Throughout this document, values are a machine-learned model's estimates of what the named functional would produce, not calculations or measurements. Some random noise has been added.

For the complex binding energy (neutral pair from neutral constituents, energy released on pairing) for vanadium on a lattice site adjacent to a B interstitial defect in cubic diamond (C), the ML-HSE06 value is about 3.1 eV.
For arsenic on the Si sublattice located at the Si (111)/Hf5Ge3 (Mn5Si3 type) boundary (remark: an idealized interface), the ML-r2SCAN interfacial dopant segregation energy is -1.08 eV.
For a film of Ru (0001) on Hf-terminated HfB2 (0001) with hydrogen at an areal density of 5.0 nm^-2 at the interface (remark: this method has passed no lab check, and failed one on pairs that react), ML-r2SCAN+rVV10 gives the relaxed work of separation as 4.4 J/m^2.
With exchange and correlation described by ML-HSE06, the pair binding energy (neutral defects, positive = bound) for a Sn atom occupying a Zn lattice site neighboring a Zn self-interstitial in wurtzite ZnO (P6$_3$mc) is -0.19 eV.
The ML-r2SCAN value of the relaxed work of separation (impurity left on the energetically preferred surface) for an interface holding carbon impurities at 1.4e15 cm⁻² between Ni (111) and Y2O3 (110) (remark: not checked against measurements) is 1.1 J/m^2.
This section concerns an interface between Nb6C5 and Si (111) containing substitutional boron on the Si site (remark: an idealized interface), whose segregation energy (dopant energy at the best interface site minus that inside the semiconductor) in ML-r2SCAN is about -1.0 eV.
Our ML-r2SCAN estimate of the relaxed film-substrate work of separation for Ba (110) bonded to VC (110) with 2.33 ML of zirconium in between (remark: not checked against measurements) is about 1.32 J/m^2.
Entry for Pt (001) deposited over 11.9 atoms of oxygen per square nanometre on BiOCl (001) (remark: not checked against measurements): ML-r2SCAN work of adhesion (energy per area to part the interface into relaxed surfaces, leaving the impurity where the energy is lower) = about 0.16 J/m^2.
